ML estimates for materials that may not exist (not simulated directly):

Mg2InY2 in P4/mbm, no. 127 | ML-r2SCAN meta-GGA | abs. cross section per particle volume (small sphere in water, 400–700 nm) 21 μm²/μm³